Estimated by a model fitted to DFT

| compound | theory | remark | work of separation [J/m²] |
|---|---|---|---|
| B2 VTc(110) grown on orthorhombic Ni3B(010) | surrogate r2SCAN+rVV10 | - | 5.2 |
| Pnma IrSi(011) on P-421m BaSe3(100) | surrogate r2SCAN+rVV10 | this method failed a lab check: work of separation | 1.2 |
| P3121 AlAsO4(01-12) on P42/mnm ZnSb2O6(101) | surrogate r2SCAN+rVV10 | - | 1.5 |
| trigonal Cs2PtC2(10-10) grown on tetragonal CuGaS2(110) | surrogate r2SCAN+rVV10 | - | 0.4 |
| tetragonal YSi2(101) grown on orthorhombic ZrGe2(010) | surrogate r2SCAN+rVV10 | - | 2.4 |
| L12 ScRh3(100) grown on marcasite-type NiSb2(010) | surrogate r2SCAN+rVV10 | - | 3 |
| cubic ScSb(100) grown on rhombohedral Al4C3(0001) | surrogate r2SCAN+rVV10 | this method failed a lab check: work of separation | 0.7 |
| Pm-3m YZn(111) on Pm-3m Ti3AlC(111) | surrogate r2SCAN+rVV10 | - | 3.1 |
| Pmn21 WTe2(001) on I4/mmm In(110) | surrogate r2SCAN+rVV10 | - | 0.5 |
| tetragonal HfSiS(001) grown on hexagonal TiSe(10-10) | surrogate r2SCAN+rVV10 | - | 0.8 |
| perovskite YCrO3(100) grown on cubic Cu3VS4(110) | surrogate r2SCAN+rVV10 | - | 1.2 |
| hexagonal Ti2AlC(0001) grown on tetragonal Ba4As2O(001) | surrogate r2SCAN+rVV10 | this method failed a lab check: work of separation | 1.6 |
| orthorhombic YGe(010) grown on rhombohedral RbPrSe2(0001) | surrogate r2SCAN+rVV10 | this method failed a lab check: work of separation | 0.4 |
| rutile IrO2(100) grown on cubic Ti2C(110) | surrogate r2SCAN+rVV10 | - | 6.9 |
| cubic YN(100) grown on rhombohedral NaErS2(10-14) | surrogate r2SCAN+rVV10 | - | 0.7 |
| rhombohedral MoB2(10-11) grown on bcc Na(110) | surrogate r2SCAN+rVV10 | - | 1.9 |
| orthorhombic NbB(010) grown on cubic Cs2PtCl6(100) | surrogate r2SCAN+rVV10 | this method failed a lab check: work of separation | 0.5 |
| TaN(10-10) (P-6m2) grown on zinc-blende ZnTe(100) | surrogate r2SCAN+rVV10 | this method failed a lab check: work of separation | 0.5 |
| orthorhombic TiSi(110) grown on cubic ScS(100) | surrogate r2SCAN+rVV10 | - | 1.3 |
| hexagonal Ti2AlC(0001) grown on orthorhombic BaPdS2(110) | surrogate r2SCAN+rVV10 | this method failed a lab check: work of separation | 3.5 |
| rhombohedral Sb(0001) grown on trigonal NiTe2(0001) | surrogate r2SCAN+rVV10 | - | 0.4 |
| hexagonal Ti(0001) grown on tetragonal HfSiS(001) | surrogate r2SCAN+rVV10 | - | 2.8 |
| hexagonal C(0001) grown on orthorhombic Te2SO7(010) | surrogate r2SCAN+rVV10 | this method failed a lab check: work of separation | 0.1 |
| cubic Ir(111) grown on bcc Ta(100) | surrogate r2SCAN+rVV10 | - | 5.8 |